TiWSi (space group Pnma) was studied in ML-r²SCAN, where its intrinsic resistivity at 300 K equals 33.4 uOhm cm.
Within ML-r²SCAN, Al5Si (space group P-62m) is found to have an ω_p of 9.84 eV.
K3Ca(CO3)(SeO4) (space group P2_1/m) was studied in ML-r²SCAN, where its m_e* equals 6.2 mₑ.
Within ML-HSE06 + SOC, In0.25Ga0.75As0.25Sb0.75/GaAs on InP(001) (remark: this method failed a lab check) is found to have a VBM of In0.25Ga0.75As0.25Sb0.75 relative to GaAs of 0.56 eV.